ML-r²SCAN predicts that MgMn2Au9 (P4/mmm) has a heat of formation of -0.26 eV per atom.

ML-r²SCAN gives LaCrO4 (I41/a) an estimated energy band gap of 0.26 eV.

ML-r²SCAN predicts that Hf2Ag3Ge (P-3m1) has an estimated energy band gap of 0.00 eV.

ML-r²SCAN+rVV10 predicts that Mg(0001) deposited on N-terminated Ta2N(0001) (ε-Fe2N structure) (remark: this method failed a lab check) has a work of separation of 2.18 J m-2.